Estimates for ideal, clean interfaces

formula & method & remark & result \\
\hline
trigonal SiO$_{2}$(10$\bar{1}$0)/monoclinic Ta$_{2}$O$_{5}$(100) & estimated r2SCAN+rVV10 & - & separation work 3.44 J m-2 \\
tetragonal ZrAl$_{3}$(001)/tetragonal CuAl$_{2}$(110) & estimated r2SCAN+rVV10 & - & separation work 2.47 J m-2 \\
stannite-type Cu$_{2}$CdGeTe$_{4}$(001)/cubic PbS(110) & estimated r2SCAN+rVV10 & - & separation work 0.66 J m-2 \\
cubic ScPt$_{3}$(110)/rhombohedral SrCN$_{2}$(11$\bar{2}$0) & estimated r2SCAN+rVV10 & this method failed a lab check: work of separation & separation work 1.24 J m-2 \\
monoclinic NbSb$_{2}$(20$\bar{1}$)/tetragonal SrGa$_{4}$(101) & estimated r2SCAN+rVV10 & - & separation work 1.36 J m-2 \\
cubic Co$_{2}$MnSi(111)/orthorhombic BaI$_{2}$(001) & estimated r2SCAN+rVV10 & this method failed a lab check: work of separation & separation work 0.86 J m-2 \\
Co2Si-type Ni$_{2}$Ge(001)/rhombohedral CuRhO$_{2}$(10$\bar{1}$4) & estimated r2SCAN+rVV10 & this method failed a lab check: work of separation & separation work 2.44 J m-2 \\
cubic LaSe(100)/anti-K2NiF4-type Ca$_{4}$Bi$_{2}$O(001) & estimated r2SCAN+rVV10 & this method failed a lab check: work of separation & separation work 0.55 J m-2 \\
L12 NbRh$_{3}$(110)/cubic CsPbF$_{3}$(110) & estimated r2SCAN+rVV10 & this method failed a lab check: work of separation & separation work 1.58 J m-2 \\
orthorhombic PtGe$_{2}$(010)/monoclinic Ba$_{2}$ZnO$_{3}$(001) & estimated r2SCAN+rVV10 & this method failed a lab check: work of separation & separation work 1.1 J m-2 \\
rhombohedral Ni$_{3}$S$_{2}$(01$\bar{1}$2)/orthorhombic MoO$_{3}$(100) & estimated r2SCAN+rVV10 & this method failed a lab check: work of separation & separation work 1.49 J m-2 \\
yellow TlI(001)/tetragonal CuGaSe$_{2}$(110) & estimated r2SCAN+rVV10 & - & separation work 0.42 J m-2 \\
CuPd(110) coating on HfO$_{2}$(210) (polar orthorhombic hafnia structure) & estimated r2SCAN+rVV10 & this method failed a lab check: a work of adhesion's change between two substrates & ideal work of separation (W$_{sep}$) 1.34 J m-2 \\
Fd-3m LiGa(100) on Pm-3m TiRu(100) & estimated r2SCAN+rVV10 & - & separation work 4.14 J m-2 \\
tetragonal Ti$_{5}$Te$_{4}$(110)/hexagonal Co(10$\bar{1}$1) & estimated r2SCAN+rVV10 & - & separation work 2.08 J m-2 \\
I4/mcm V5Si3(110) on P42/mnm CrO2(100) & estimated r2SCAN+rVV10 & - & separation work 3.63 J m-2 \\
SiC(110) [F$\bar{4}$3m]/rhombohedral Bi$_{2}$Te$_{3}$(0001) & estimated r2SCAN+rVV10 & - & separation work 0.53 J m-2 \\
tetragonal Sn(110)/tetragonal CuInSe$_{2}$(103) & estimated r2SCAN+rVV10 & this method failed a lab check: work of separation & separation work 0.9 J m-2 \\
cubic Co$_{2}$MnGa(110)/1T-PtTe$_{2}$(0001) & estimated r2SCAN+rVV10 & - & separation work 1.54 J m-2 \\
Au(111) coating on YF$_{3}$(001) (β-YF3 structure) & estimated r2SCAN+rVV10 & this method failed a lab check: a work of adhesion's change between two substrates & ideal work of separation (W$_{sep}$) 0.51 J m-2 \\
Pmn21 Ag3AsS4(010) on R-3m NaLuS2(0001) & estimated r2SCAN+rVV10 & - & separation work 0.42 J m-2 \\
Ni(111) coating on Na$_{2}$O(111) (antifluorite structure) & estimated r2SCAN+rVV10 & this method failed a lab check: a work of adhesion's change between two substrates & ideal work of separation (W$_{sep}$) 0.64 J m-2 \\
tetragonal Ta$_{3}$B$_{2}$(100)/tetragonal ScVO$_{4}$(110) & estimated r2SCAN+rVV10 & this method failed a lab check: work of separation & separation work 2.11 J m-2 \\
ε-Cu$_{15}$Si$_{4}$(110)/face-centered cubic Th(110) & estimated r2SCAN+rVV10 & - & separation work 3.34 J m-2 \\
cubic LaS(100)/D03 Fe$_{3}$Si(111) & estimated r2SCAN+rVV10 & - & separation work 1.82 J m-2 \\
Re(0001) on B-ended AlB2(0001) (aluminium diboride structure) & estimated r2SCAN+rVV10 & this method has passed no lab check, and failed one on pairs that react & ideal work of separation (W$_{sep}$) 4.33 J m-2 \\
R32 Ni3Se2(11-20) on Pnnm Zr2Se(110) & estimated r2SCAN+rVV10 & - & separation work 3.49 J m-2 \\
hexagonal Mg(10$\bar{1}$1)/trigonal HfS$_{2}$(0001) & estimated r2SCAN+rVV10 & this method failed a lab check: work of separation & separation work 0.83 J m-2 \\
cubic YPt$_{3}$(110)/4H-CdBr$_{2}$(0001) & estimated r2SCAN+rVV10 & this method failed a lab check: work of separation & separation work 0.85 J m-2 \\
BaNiO₃(112̄0) (P6₃/mmc)/Ag₂BaGeS₄(001) (I4̄2m) & estimated r2SCAN+rVV10 & - & separation work 0.65 J m-2 \\
P63/mmc Tc(10-11) on Im-3m Na(100) & estimated r2SCAN+rVV10 & - & separation work 1.39 J m-2 \\
cubic ZnS(110)/TiO$_{2}$(101) [I4$_{1}$/amd] & estimated r2SCAN+rVV10 & - & separation work 0.96 J m-2 \\